Machine-learning estimates, not calculations

Compound; System; Theory; Remark; Transition level for 0/-1 relative to the VBM [eV]
ferroelectric orthorhombic HfO2; substitutional Re on the Hf site paired with Ta occupying one Hf site at nearest-neighbour distance; ML-estimated HSE06; shallow levels aren't counted; 4.69